Learned estimates of DFT results for possibly hypothetical materials (not first-principles results):

Compound; Symmetry; Method; Shear modulus of elasticity [GPa]
rhombohedral SnSr3Te4; R-3m, no. 166; ML-r2SCAN+rVV10; 23.4
monoclinic Co3YO6; P21/c, no. 14; ML-r2SCAN; 112
orthorhombic BeBa2P2; Ibam, no. 72; ML-r2SCAN+rVV10; 23.9
monoclinic Ru3Sn3Ga9Sc3Ba2; Pm, no. 6; ML-PBEsol; 36.6
monoclinic O2Ir2Al2B; C2/m, no. 12; ML-r2SCAN; 74
CaGa4Se7; R3m; ML-r2SCAN+rVV10; 14.7
hexagonal Ni4Ga12ScAs4; P63/mmc, no. 194; ML-r2SCAN; 42.5
monoclinic Mg2As2In; C2/c, no. 15; ML-r2SCAN; 21.5